Rough figures, taken from calculations and perturbed at random.

For a system consisting of crystalline NbTaN2 on an Al2O3 substrate, with 7 O/nm² at the interface (remark: a learned potential made the glass), the approximate DFT (r2SCAN) unrelaxed work of separation is 3.42 J/m².
For the unrelaxed work of separation of crystalline Ta3MoN4 on a HfSiO4 substrate (remark: a learned potential made the glass), approximate DFT (r2SCAN) yields about 1.4 J/m².
We report the approximate r²SCAN+rVV10 unrelaxed work of separation for 1L-GaTe/W(111) (remark: the sheet didn't stay whole) as 3.00 J/m².
The unrelaxed work of separation for Ba3Zr on a HfO2 substrate (remark: a learned potential made the glass), according to approximate DFT (r2SCAN), is about 2.5 J/m².
